formula & symmetry & case & method & remark & transition level above valence band (0/-1) [eV] \\
\hline
Ta2CdSnS4 & Pmn21 & Tc on Sn's site & ML-r2SCAN with HSE06 band edges & further charges may be stable & 0.54 \\
Bi25GaO39 & P1 & nitrogen at the oxygen position (N(O)) & ML-r2SCAN with HSE06 band edges & further charges may be stable & 0.96 \\